Surrogate-model predictions

[ML-r2SCAN+rVV10] AuI(001)/Si3Ge(210) [diamond structure (310)]: ideal work of separation = 0.4 J/m²
[ML-r2SCAN+rVV10] Be(10-11)/Ge2As2Te5(0001) (remark: this method failed a lab check: work of separation): ideal work of separation = 1.07 J/m²
[ML-r2SCAN+rVV10] Pmmn Cu3Ge(001) on Im-3m Nb(100): ideal work of separation = 3.61 J/m²
[ML-r2SCAN+rVV10] Ag(111)/Yb(111): ideal work of separation = 2.16 J/m²
[ML-r2SCAN+rVV10] AlInAs2(112) [zincblende (110)]/As2Se3(010): ideal work of separation = 0.4 J/m²
[ML-r2SCAN+rVV10] TiGa3(101)/ScB2(0001): ideal work of separation = 4.16 J/m²
[ML-r2SCAN+rVV10] Ti2O3(11-20)/Hf3Ge2(100): ideal work of separation = 2.18 J/m²
[ML-r2SCAN+rVV10] RuAl(110) coating on TaN-terminated ε-TaN-structured TaN(11−21) (remark: this method has passed no lab check, and failed one on pairs that react): ideal work of separation = 3.38 J/m²